Surrogate-model predictions

Q: What does ML-HSE06 give for the Co_i-F_i pair in monoclinic ZrO2 (remark: shallow levels aren't counted)?
A: The transition level above valence band (+2/+1) is 1.35 eV.

Task: estimate the ML-estimated HSE06 result for interstitial S diffusion in LaAlO3 (R-3c) (rhombohedral, charge -2).
Answer: diffusion barrier 1.25 eV

Task: estimate the ML-estimated HSE06 result for the 1NN complex of the O interstitial with a single La atom replacing Hf in m-HfO2 (remark: shallow levels aren't counted).
Answer: +2/+1 transition level relative to the CBM (downward) 5.24 eV

Task: estimate the ML-estimated HSE06 result for Ti occupying one C site and the Li_i defect side by side in 4H-SiC.
Answer: energy gain upon Ti_C(+2) + Li_i(+1) → Ti_C–Li_i(+3) -0.01 eV

Q: What does surrogate HSE06 give for a nearest-neighbor pair of a Co_i interstitial and carbon in place of one silicon atom in HfSiO4 (I41/amd)?
A: The stabilization energy of the pair in C_Si(+1) + Co_i(+2) → C_Si–Co_i(+3) is 1.39 eV.

Task: estimate the estimated HSE06 result for In on Si's site next to interstitial Mn in β-Si3N4.
Answer: neutral complex dissociation energy 3.55 eV

Q: What does ML-HSE06 give for Si on the Mo site next to Ta on the Mo site in bulk 2H-MoS2 (remark: shallow levels aren't counted)?
A: The ε(-2/-3) − E_V is 1.26 eV.

Task: estimate the estimated HSE06 result for the nearest-neighbour configuration of Al substituting for Sn and a single Y atom replacing Sn in litharge-type SnO (remark: shallow levels aren't counted).
Answer: energy of the +1/0 transition above the valence band top 0.08 eV

Q: What does ML-predicted HSE give for a vanadium interstitial defect complexed with a Zr-for-B substitution in cubic boron nitride?
A: The binding energy (positive if they attract) (Fermi level at mid-gap) is 0.2 eV.

Task: estimate the ML-HSE06 result for a Mg_Y substitution paired with a H atom at an interstitial site in bixbyite Y2O3 (remark: shallow levels aren't counted).
Answer: transition level for 0/-2 relative to the VBM 3.96 eV

Task: estimate the ML-predicted HSE06 result for indium on the germanium site next to silicon at a germanium site in diamond-cubic Ge (Fd-3m).
Answer: binding energy (positive if they attract) (Fermi level at mid-gap) 0 eV

Task: estimate the ML-estimated HSE06 result for interstitial Fe next to interstitial Na in diamond cubic Si.
Answer: equilibrium binding energy at the valence band's top -0.25 eV

Q: What does estimated HSE06 give for the Sr_Si-F_i pair in α-quartz SiO2 (P3221) (remark: shallow levels aren't counted)?
A: The energy of the +2/+1 transition above the valence band top is 0.28 eV.

Q: What does ML-HSE06 give for the first-neighbour pair formed by the N interstitial and N on the O sublattice in rutile SnO2?
A: The fixed-charge binding energy (q = 0) is 1.18 eV.

Task: estimate the surrogate HSE06 result for substitutional Zr on the Zn sublattice diffusing with a Zn vacancy, q = -1 in ZnS (zinc-blende).
Answer: activation energy for migration 1.64 eV

Q: What does ML-estimated r2SCAN give for interstitial Mn atoms in the +3 charge state in SiGe (F-43m) (ordered zinc-blende)?
A: The energy barrier for diffusion (excluding formation) is 0.88 eV.

Q: What does ML-HSE06 give for the Sb_Ga-H_i pair in zinc-blende GaAs (F-43m)?
A: The complex binding energy with E_F at the conduction band's bottom is 1.15 eV.

Q: What does ML-predicted HSE06 give for a complex of an iron atom at an interstitial site and an iron interstitial in hexagonal La2O3 (P-3m1)?
A: The fixed-charge binding energy for Fe_i(+1) + Fe_i(+2) → Fe_i–Fe_i(+3) is 0.12 eV.

Task: estimate the ML-estimated HSE06 result for the Sc_Ga-N_i complex in wurtzite GaN.
Answer: binding energy when E_F lies at mid-gap 0.21 eV

Task: estimate the estimated HSE06 result for an Y atom occupying a Sc site beside Mg at a Sc site in C-type Sc2O3.
Answer: stabilization energy of the pair in Mg_Sc(0) + Y_Sc(0) → Mg_Sc–Y_Sc(0) 0.15 eV

Q: What does estimated HSE06 give for Ca on In's site next to a vacancy of In in bixbyite In2O3?
A: The fixed-charge binding energy for Ca_In(-1) + v_In(-3) → Ca_In–v_In(-4) is -0.97 eV.

Task: estimate the ML-estimated HSE06 result for the C interstitial with one Pt atom in place of a host C atom as its nearest neighbour in C (Fd-3m) (remark: shallow levels aren't counted).
Answer: +1/0 level below the conduction band minimum 4.12 eV

Task: estimate the ML-predicted HSE06 result for a Hf_Al substitution next to nickel at an aluminum site in θ-Al2O3 (remark: shallow levels aren't counted).
Answer: ε(0/-1) above the valence band maximum 5.43 eV

Task: estimate the ML-estimated HSE06 result for interstitial Li next to interstitial vanadium (V, which isn't a vacancy) in rutile GeO2 (P42/mnm).
Answer: binding energy Eb (energy cost of separating the pair) for Li_i^1+ + vanadium_i^0 ⇌ (Li_i-vanadium_i)^1+ 0.48 eV

Q: What does ML-estimated HSE06 give for the Zr vacancy paired with Zn at a site normally held by Si at nearest-neighbour distance in zircon (ZrSiO4) (remark: shallow levels aren't counted)?
A: The +2/+1 charge-state transition energy above the VBM is 0.25 eV.

Q: What does ML-predicted HSE06 give for the O-on-S substitution immediately neighbouring one Sn atom in place of a host W atom in 2H-WS2?
A: The Fermi-level-dependent binding energy at the conduction band's bottom is 0.27 eV.

Task: estimate the surrogate HSE06 result for the S_O-Mn_i complex in beta-Ga2O3 (C2/m) (remark: shallow levels aren't counted).
Answer: transition level for +2/+1 relative to the VBM 2.55 eV

Q: What does estimated r2SCAN give for the +1 state of interstitially diffusing Ga in LiTaO3 (rhombohedral)?
A: The migration enthalpy is 1.02 eV.

Q: What does ML-estimated HSE06 give for a Co interstitial beside a Mn atom occupying a Ga site in CuAu-I ordered InGaAs2 (P-4m2) (an ordered alloy)?
A: The binding energy (positive if they attract) (between neutral defects) is 1.04 eV.

Task: estimate the estimated HSE06 result for the F_O-S_N complex in orthorhombic Si2N2O.
Answer: binding energy (positive if they attract) (F_O(-1) + S_N(-1) → F_O–S_N(-2)) 0.08 eV

Q: What does estimated r2SCAN give for interstitial tungsten diffusion in BeO (P63mc) (wurtzite, charge +6)?
A: The kinetic barrier to long-range diffusion is 2.95 eV.

Q: What does estimated HSE06 give for Cu in interstitial configuration in the 0 charge state in BAs (zinc-blende)?
A: The migration enthalpy is 1.01 eV.